Estimates, from a fitted model

ReCuP: ML-estimated lattice contribution to the thermal conductivity = 4.15 W/m·K
Cu3AuSe2: ML-estimated lattice contribution to the thermal conductivity = 0.76 W/m·K